gallium telluride monolayer supported on indium (101); ML-r2SCAN+rVV10; work per unit area to rigidly separate the interface 0.3 J/m^2
molybdenum ditelluride monolayer supported on molybdenum (111); ML-r2SCAN+rVV10; work per unit area to rigidly separate the interface 1.7 J/m^2
hafnium diselenide monolayer supported on thallium (0001); ML-r2SCAN+rVV10; work per unit area to rigidly separate the interface 0.5 J/m^2
MoSi2N4 monolayer supported on iridium oxide (110); ML-r2SCAN+rVV10; work per unit area to rigidly separate the interface 0.5 J/m^2
α-In2Se3 monolayer (octahedral indium down) supported on vanadium ditelluride; ML-r2SCAN+rVV10; work per unit area to rigidly separate the interface 0.3 J/m^2
MoSSe monolayer (S side down) supported on molybdenum disilicide (110); ML-r2SCAN+rVV10; work per unit area to rigidly separate the interface 1.0 J/m^2
hafnium diselenide monolayer supported on niobium (110); ML-r2SCAN+rVV10; work per unit area to rigidly separate the interface 1.8 J/m^2
zirconium diselenide monolayer supported on thallium (0001); ML-r2SCAN+rVV10; work per unit area to rigidly separate the interface 0.6 J/m^2
bismuth telluride monolayer supported on molybdenum (110); ML-r2SCAN+rVV10; work per unit area to rigidly separate the interface 3.1 J/m^2
bismuth oxybromide monolayer supported on chromium (110); ML-r2SCAN+rVV10; work per unit area to rigidly separate the interface 0.9 J/m^2
platinum disulfide monolayer supported on molybdenum (111); ML-r2SCAN+rVV10; work per unit area to rigidly separate the interface 4.4 J/m^2
monolayer BiOCl on Sb(01-12); ML-r2SCAN+rVV10; work per unit area to rigidly separate the interface 0.3 J/m^2
palladium diselenide monolayer supported on zirconium silicon telluride; ML-r2SCAN+rVV10; work per unit area to rigidly separate the interface 0.3 J/m^2
antimonene monolayer supported on gold (100); ML-r2SCAN+rVV10; work per unit area to rigidly separate the interface 1.1 J/m^2
monolayer α-In2Se3 (octahedral In down) on NiSi2(110); ML-r2SCAN+rVV10; work per unit area to rigidly separate the interface 0.7 J/m^2
monolayer MoSe2 on CoSi2(110); ML-r2SCAN+rVV10; work per unit area to rigidly separate the interface 0.7 J/m^2
platinum diselenide monolayer supported on scandium (0001); ML-r2SCAN+rVV10; work per unit area to rigidly separate the interface 3.8 J/m^2
lead iodide monolayer supported on zirconium silicon telluride; ML-r2SCAN+rVV10; work per unit area to rigidly separate the interface 0.2 J/m^2
gallium telluride monolayer supported on platinum ditelluride; ML-r2SCAN+rVV10; work per unit area to rigidly separate the interface 0.2 J/m^2
zirconium disulfide monolayer supported on vanadium (110); ML-r2SCAN+rVV10; work per unit area to rigidly separate the interface 3.4 J/m^2
monolayer PdSe2 on Fe(100); ML-r2SCAN+rVV10; work per unit area to rigidly separate the interface 4.4 J/m^2
bismuth oxyiodide monolayer supported on iridium (110); ML-r2SCAN+rVV10; work per unit area to rigidly separate the interface 1.0 J/m^2
monolayer antimonene on Ir(110); ML-r2SCAN+rVV10; work per unit area to rigidly separate the interface 3.7 J/m^2
tungsten diselenide monolayer supported on titanium disulfide; ML-r2SCAN+rVV10; work per unit area to rigidly separate the interface 0.3 J/m^2
monolayer ZrS2 on Co(10-10); ML-r2SCAN+rVV10; work per unit area to rigidly separate the interface 1.8 J/m^2
zirconium nitride chloride monolayer supported on AuIn2 (111); ML-r2SCAN+rVV10; work per unit area to rigidly separate the interface 0.3 J/m^2
tin monosulfide monolayer supported on scandium (0001); ML-r2SCAN+rVV10; work per unit area to rigidly separate the interface 4.7 J/m^2
molybdenum diselenide monolayer supported on dicalcium nitride; ML-r2SCAN+rVV10; work per unit area to rigidly separate the interface 1.5 J/m^2
α-In2Se3 monolayer (tetrahedral indium down) supported on nickel disilicide (110); ML-r2SCAN+rVV10; work per unit area to rigidly separate the interface 0.3 J/m^2
monolayer WSSe (Se side down) on Sb(01-12); ML-r2SCAN+rVV10; work per unit area to rigidly separate the interface 0.3 J/m^2
tin selenide monolayer supported on rhenium (10-10); ML-r2SCAN+rVV10; work per unit area to rigidly separate the interface 3.3 J/m^2
WSi2N4 monolayer supported on titanium carbide (100); ML-r2SCAN+rVV10; work per unit area to rigidly separate the interface 0.4 J/m^2